Approximate values from a learned model for possibly hypothetical materials (not simulated directly).

1. triclinic C₁₁H₁₁NO₆ [P1̄, No. 2], at 300 K: ML-DFT-r2SCAN lattice thermal conductivity 1.69 W/m·K
2. orthorhombic S2 Se1 Zn3 [Cmcm, No. 63], at 300 K: ML-r²SCAN+rVV10 lattice thermal conductivity 6.7 W/m·K
3. Mg3Ga2P4 [C2/c], at 300 K: ML-DFT-r2SCAN lattice thermal conductivity 1.99 W/m·K
4. hexagonal Cr2 In2 O7 [P6₃/m, No. 176], at 300 K: ML-r²SCAN+U lattice thermal conductivity 2.50 W/m·K